Learned estimates of DFT results (not simulated directly).

We ran ML-DFT-r2SCAN on the BeCo$_{14}$Lu$_{3}$(11$\bar{2}$1) surface [P$\bar{6}$2m, No. 189] and found that its γ$_{surf}$ is 2.17 J m⁻².
We ran ML-DFT-HSE06 on Sn$_{2}$FeZnCu$_{4}$S$_{8}$ [Amm2, No. 38] and found that its optical dielectric constant is 7.59.
When the SrFe$_{8}$(0001) surface [R$\bar{3}$, No. 148] is calculated with ML-DFT-r2SCAN, the WF is 2.59 eV.
When Pt$_{2}$Rh$_{4}$Hf$_{2}$B [I4/mmm, No. 139] is calculated with ML-DFT-r2SCAN, the E$_{form}$ is -0.97 eV atom⁻¹.
When hexagonal MoTe$_{2}$(0001) on a NdCuS$_{2}$(001) substrate is calculated with ML-r2SCAN+rVV10 with HSE06 band edges (remark: 4f levels left out), the valence-band edge of MoTe$_{2}$ above that of NdCuS$_{2}$ is 0.43 eV.
When EuPtMg [Pnma] is calculated with ML-DFT-r2SCAN, the intraband plasma frequency is 3.02 eV.
We ran ML-r2SCAN+rVV10 with HSE06 band edges on CrO$_{2}$(100) on top of BP(111)B (remark: this method failed a lab check) and found that its φ$_{Bn}$ is 1.52 eV.
We ran ML-DFT-r2SCAN on the AlInLi$_{2}$(111) surface [F$\bar{4}$3m, No. 216] and found that its γ$_{surf}$ is 0.64 J m⁻².
When I41/amd TiO2(101) on Cmcm Nb3N5(001) is calculated with ML-r2SCAN+rVV10 with HSE06 band edges, the valence-band edge of TiO$_{2}$ above that of Nb$_{3}$N$_{5}$ is -2.06 eV.
We ran ML-HSE06 + spin-orbit coupling on Al0.9375Ga0.0625As0.1875P0.8125/Zn0.875Mg0.125S0.1875Se0.8125 on GaP(110) (remark: this method failed a lab check) and found that its conduction-band edge of Zn$_{0.875}$Mg$_{0.125}$S$_{0.1875}$Se$_{0.8125}$ above that of Al$_{0.9375}$Ga$_{0.0625}$As$_{0.1875}$P$_{0.8125}$ is 0.30 eV.
We ran ML-r2SCAN+rVV10 on Ge–As–Se glass (4 at.% Ge, 26 at.% As and 70 at.% Se) (remark: a learned potential made the glass) and found that its Young's modulus (Y) is 13.8 GPa.
When the V$_{\mathrm{Mo}}$ defect in MoW$_{11}$Zn$_{12}$O$_{48}$ [C2, No. 5] is calculated with ML-r2SCAN with HSE06 band edges (remark: further charges may be stable), the charge-state transition level (0/−1) referenced to the VBM is 1.87 eV.
We ran ML-DFT-r2SCAN on BeMoB [P6$_{3}$/mmc, No. 194] and found that its intraband plasma frequency is 5.82 eV.
When a dilute Pd dopant in Bi [R$\bar{3}$m, No. 166] is calculated with ML-r2SCAN+rVV10, the enthalpy of solution from the pure element is 0.66 eV.
When the BiPd$_{2}$Zr(112) surface [P4/mmm, No. 123] is calculated with ML-RPBE, the ΔE$_{ads}$(CO) at the RPBE level is -1.00 eV.
We ran ML-r2SCAN+rVV10 with HSE06 band edges on the V$_{\mathrm{Si}}$ defect in Ga$_{2}$SiSe$_{4}$ [I222, No. 23] (under the most favorable growth conditions for the defect) (remark: further charges may be stable) and found that its defect formation energy with E$_{F}$ halfway between the VBM and CBM is 1.04 eV.
We ran ML-DFT-r2SCAN on the (010) surface of La2Sc3V2AsO14 [C2/c] and found that its γ$_{surf}$ is 0.80 J m⁻².
When AgSiTe$_{2}$ [Pm, No. 6] is calculated with ML-DFT-r2SCAN, the E$_{form}$ is -0.02 eV atom⁻¹.
We ran ML-DFT-HSE06 on the V$_{\mathrm{Nb}}$ defect in NbGaO$_{4}$ [C2/m, No. 12] (remark: further charges may be stable) and found that its charge-state transition level (+1/0) referenced to the VBM is 1.53 eV.
When the PtBi$_{3}$O$_{7}$(001) surface [C222$_{1}$, No. 20] is calculated with an ML model of the study of adsorption in HSE06+D4 (starting from r2SCAN's structures), the HSE06+D4 adsorption energy of hydrogen is -1.77 eV.
When GaIn$_{7}$Na$_{2}$Cs$_{6}$ [P$\bar{3}$m1, No. 164] is calculated with ML-DFT-r2SCAN, the effective mass of holes is 1.40 m0.
We ran ML-r2SCAN+rVV10 on the Li$_{3}$SiS(0001) surface [R$\bar{3}$m, No. 166] and found that its γ$_{surf}$ is 0.40 J m⁻².
We ran ML-DFT-r2SCAN on the v$_{\mathrm{V}}^{0}$ defect in V$_{3}$B$_{4}$ [Immm, No. 71] (μ_V at the V-rich limit) and found that its defect formation enthalpy ΔH$_{f}$ is 3.49 eV.
When In4TeSe5 [I4/m] is calculated with ML-DFT-HSE06, the predicted E$_{g}$ is 0.13 eV.